Predictions of a model fitted to DFT.

Q: What does ML-r2SCAN+U and HSE06 give for triclinic NbCo₃O₈ (space group P1, No. 1)?
A: The electronic permittivity is 6.88.

Q: What does ML-r2SCAN+rVV10 give for melt-quenched amorphous 42.9Nb₂O₅–32.9ZrO₂–24.3SiO₂ (mol%) (remark: a learned potential made the glass)?
A: The density is 4.20 g/cm³.

Q: What does ML-r2SCAN+rVV10 give for Hf(0001) on La2O3(0001) (A-type sesquioxide structure) (remark: this method failed a lab check)?
A: The work of separation is 1.75 J/m².

Task: estimate the ML-r2SCAN+rVV10 result for monoclinic Bi₂Pt₂Sr (space group P2₁/m, No. 11).
Answer: plasma frequency 3.83 eV

Q: What does ML-RPBE give for the (001) surface of W7Ge3 (space group P4/nmm)?
A: The adsorption energy of H by RPBE is -0.04 eV.

Task: estimate the ML-r2SCAN+rVV10 result for the (10-17) surface of NaScS2 (space group R-3m).
Answer: surface energy 0.69 J/m²

Q: What does an ML model of the study of adsorption in HSE06+D4 (starting from r2SCAN's structures) give for the (112) surface plane of tetragonal Ge₃Sb₂S₂O₆ (space group I4₁cd, No. 110)?
A: The adsorption energy of NH3 by HSE06+D4 is -1.18 eV.

Q: What does ML-HSE06 with spin–orbit coupling give for an AlPSb (50% Sb)/AlGaAs (50% Al) heterostructure, pseudomorphic on InP(001) (remark: this method failed a lab check)?
A: The electron barrier from the first layer into the second is 0.09 eV.

Task: estimate the ML-HSE06 with spin–orbit coupling result for ZnTe/AlP0.3125Sb0.6875 on InP(001) (remark: this method failed a lab check).
Answer: hole barrier from the first layer into the second -0.07 eV

Task: estimate the ML-r2SCAN on a learned potential's paths result for O vacancy (V(O)) diffusion in orthorhombic ScFeO₃ (space group Pnma, No. 62) (ion charge: -2, path: the easiest).
Answer: migration barrier 0.67 eV

Task: estimate the ML-HSE06 result for amorphous As77Y23 oxynitride with 14% N (remark: a learned potential made the glass).
Answer: estimated gap with tail states 3.89 eV

Task: estimate the ML-r2SCAN+rVV10 result for melt-quenched amorphous Si₀.₅Ge₀.₂₉K₀.₂₁O₀.₉₃₂N₀.₅₀₂ (remark: a learned potential made the glass).
Answer: density 3.14 g/cm³

Q: What does ML-r²SCAN give for tetragonal IrCu₉GaZn₂₁O₅ (space group I4, No. 79)?
A: The bulk modulus is 124 GPa.

Task: estimate the ML-r²SCAN result for cubic CsSbN₂ (space group Fd3̄m, No. 227).
Answer: mean lattice thermal conductivity with one isotope of each element at 300 K by the Boltzmann equation in r2SCAN 4.6 W/(m K)

Q: What does ML-r²SCAN give for orthorhombic Sn₇Ni₂Ca₃ (space group Cmmm, No. 65)?
A: The shear modulus is 24.8 GPa.

Task: estimate the ML-r2SCAN+rVV10 result for C2/c Pd5B2(201) on P4/mmm TiAl(101) (remark: this method failed a lab check).
Answer: work of separation 4.00 J/m²

Task: estimate the ML-r²SCAN result for the (202̄1) surface plane of trigonal dicalcium germanate (space group P3̄m1, No. 164).
Answer: surface energy 1.13 J/m²

Task: estimate the ML-r2SCAN+rVV10 with HSE06 band edges result for BaWO₄(001) (scheelite type) with a Zn(0001) overlayer.
Answer: electron barrier 2.00 eV

Q: What does ML-r2SCAN+rVV10 with HSE06 band edges give for V(In) in rhombohedral indium(II) telluride (space group R3m, No. 160) (in the growth that favours it most) (remark: further charges may be stable)?
A: The formation energy with Fermi level in mid gap is 0.82 eV.

Task: estimate the ML-r²SCAN result for the interface between V₃B₂ and F-terminated diamond(100).
Answer: interface energy -0.99 J/m²

Q: What does ML-r2SCAN+rVV10 give for tetragonal Rh₂Sr₂GeSi (space group P4mm, No. 99)?
A: The bulk modulus is 44.0 GPa.

Q: What does ML-r2SCAN+U give for ZnNiAs4O12 (space group C2/c) (remark: without LO-TO splitting)?
A: The highest zone-center phonon frequency is 905 cm⁻¹.

Q: What does ML-r2SCAN+rVV10 give for melt-quenched amorphous 43.7In₂O₃–34.8Ga₂O₃–21.4SnO₂ (mol%) (remark: a learned potential made the glass)?
A: The Young's modulus is 115 GPa.

Q: What does ML-r2SCAN with HSE06 band edges give for Mg on O's site in H24C14INO3 (space group P21/c) (remark: further charges may be stable)?
A: The transition level above valence band (+1/0) is 2.16 eV.

Q: What does ML-r²SCAN give for the interface between Mg₅Ga₂ and 6H-SiC(0001̄)?
A: The interface energy is 1.32 J/m².

Q: What does ML-HSE06 with spin–orbit coupling give for a ZnSe/InAlP (50% In) heterostructure, pseudomorphic on GaAs(001) (remark: this method failed a lab check)?
A: The hole barrier from the first layer into the second is -0.16 eV.

Task: estimate the ML-r2SCAN with HSE06's shift result for amorphous Ge19Se35Te46 (remark: a learned potential made the glass; this method failed a lab check).
Answer: estimated Tauc gap 0.93 eV

Q: What does ML-r²SCAN give for orthorhombic Pt₃IrSr₂ (space group Fmmm, No. 69)?
A: The plasma frequency is 3.16 eV.

Task: estimate the ML-HSE06 with spin–orbit coupling result for an InAsP (62.5% P)/GaAsSb (75% Sb) heterostructure, pseudomorphic on InAs₀.₉₃₇₅Sb₀.₀₆₂₅(001) (remark: this method failed a lab check).
Answer: electron barrier from the first layer into the second 0.28 eV

Task: estimate the ML-r²SCAN result for tetragonal Cr₃Pt₄La₂Ge (space group P4̄m2, No. 115).
Answer: bulk modulus 121 GPa

Q: What does ML-r2SCAN+rVV10 give for La4Po4BrCl3 (space group C2)?
A: The bulk modulus is 44.9 GPa.

Task: estimate the ML-r2SCAN+rVV10 result for Sc3Ge6N11 (space group P4bm).
Answer: estimated band gap 2.89 eV